Neural-network predictions for known or invented materials (not calculations):

* CaMgRh2O5 (P63/mmc): ML-r²SCAN electron effective mass m* 1.14 m0
* Na<sub>4</sub>ZnO<sub>3</sub> (#9): ML-r²SCAN electron effective mass m* 0.39 m0
* Li<sub>2</sub>ZnHfF<sub>8</sub> (#7): ML-r²SCAN electron effective mass m* 0.77 m0
* Ca2NH (Pnma): ML-r²SCAN electron effective mass m* 1.01 m0
* Ca7Gd6In4O18 (R-3m), carriers: both: ML-HSE06 with spin-orbit coupling where it matters electron effective mass m* 0.68 m0
* Cs<sub>2</sub>LiGd<sub>3</sub>RhI<sub>15</sub> (#15): ML-r2SCAN+rVV10 electron effective mass m* 5.1 m0
* KHCl<sub>2</sub> (#140): ML-r2SCAN+rVV10 electron effective mass m* 0.44 m0
* YCdMo<sub>2</sub>O<sub>8</sub> (#1): ML-r²SCAN electron effective mass m* 5.1 m0
* potassium pyrosulfate (K<sub>2</sub>S<sub>2</sub>O<sub>7</sub>) (#2): ML-r²SCAN electron effective mass m* 0.60 m0
* C<sub>15</sub>H<sub>24</sub>Cl<sub>2</sub>FeN<sub>24</sub>O<sub>8</sub> (#146): ML-r2SCAN+rVV10 electron effective mass m* 19.4 m0
* MnSnF<sub>6</sub> (#149): ML-r2SCAN+U electron effective mass m* 0.60 m0
* GdNaOSe (#129): ML-r²SCAN electron effective mass m* 1.28 m0